Estimates for ideal, clean interfaces

formula & theory & remark & result \\
\hline
MnPS$_3$ (001) [C2/m] on an AlN (0001)A [P6$_3$mc] substrate & ML-r2SCAN+rVV10 & - & ideal work of separation (W$_{sep}$) 1.1 J/m² \\
Pt (001) deposited on Al-terminated 211 MAX-structured Ta$_2$AlC (0001) & ML-r2SCAN+rVV10 & this method has passed no lab check, and failed one on pairs that react & separation work 5.81 J/m² \\
InP (100) [F$\bar{4}$3m] on a ZrMo$_2$O$_8$ (001) [C2/c] substrate & ML-r2SCAN+rVV10 & - & ideal work of separation (W$_{sep}$) 0.49 J/m² \\
TiB (101) [Pnma] on a WB$_2$ (0001) [P6$_3$/mmc] substrate & ML-r2SCAN+rVV10 & - & ideal work of separation (W$_{sep}$) 5.6 J/m² \\
CuGaS$_2$ (110) [I$\bar{4}$2d] on a PbS (110) [Fm$\bar{3}$m] substrate & ML-r2SCAN+rVV10 & - & ideal work of separation (W$_{sep}$) 0.56 J/m² \\
LiGa (100) [Fd$\bar{3}$m] on a Hf$_3$AlN (010) [Cmcm] substrate & ML-r2SCAN+rVV10 & - & ideal work of separation (W$_{sep}$) 2.71 J/m² \\
P63/mmc Cd(0001) on P-3m1 HfS2(0001) & ML-r2SCAN+rVV10 & this method failed a lab check: work of separation & ideal work of separation (W$_{sep}$) 0.48 J/m² \\
HgCdTe$_2$ (100) [P$\bar{4}$m2] [zincblende (110)] on a Sm$_2$O$_2$Se (01$\bar{1}$1) [P$\bar{3}$m1] substrate & ML-r2SCAN+rVV10 & - & ideal work of separation (W$_{sep}$) 0.31 J/m² \\
Pnnm Zr2Se(010) on Fm-3m DyH2(111) & ML-r2SCAN+rVV10 & - & ideal work of separation (W$_{sep}$) 1.76 J/m² \\
Nb$_2$AlC (0001) [P6$_3$/mmc] on a Cr$_3$C$_2$ (101) [Pnma] substrate & ML-r2SCAN+rVV10 & - & ideal work of separation (W$_{sep}$) 5.03 J/m² \\
V$_2$MoO$_8$ (010) [Cmm2] on a GaSb (110) [F$\bar{4}$3m] substrate & ML-r2SCAN+rVV10 & - & ideal work of separation (W$_{sep}$) 0.7 J/m² \\
PtCoO$_2$ (0001) [R$\bar{3}$m] on a Dy (0001) [P6$_3$/mmc] substrate & ML-r2SCAN+rVV10 & - & ideal work of separation (W$_{sep}$) 6.07 J/m² \\
Dy (10$\bar{1}$0) [P6$_3$/mmc] on a Sm (0001) [P6$_3$/mmc] substrate & ML-r2SCAN+rVV10 & - & ideal work of separation (W$_{sep}$) 2.13 J/m² \\
TaSe$_3$ (10$\bar{1}$) [P2$_1$/m] on an YB$_4$ (100) [P4/mbm] substrate & ML-r2SCAN+rVV10 & - & ideal work of separation (W$_{sep}$) 1.25 J/m² \\
WS$_2$ (0001) [P6$_3$/mmc] on an YScO$_3$ (100) [Pnma] substrate & ML-r2SCAN+rVV10 & - & ideal work of separation (W$_{sep}$) 0.38 J/m² \\
NbIr$_3$ (111) [Pm$\bar{3}$m] on a ZrO$_2$ (110) [P2$_1$/c] substrate & ML-r2SCAN+rVV10 & this method failed a lab check: work of separation & ideal work of separation (W$_{sep}$) 1.91 J/m² \\